Output of a DFT surrogate for possibly hypothetical materials

Formula & Symmetry & Method & Result \\
\hline
Y3CuSnS7 & P63 & ML-r²SCAN+rVV10 and r²SCAN & largest shear thickness coupling k2 6.3 % \\
cubic Bi$_{2}$Fe$_{3}$Pr$_{5}$ & I2$_{1}$3, no. 199 & ML-r²SCAN & absorption of a small sphere in water (700 to 1350 nm) 5.34 μm²/μm³ \\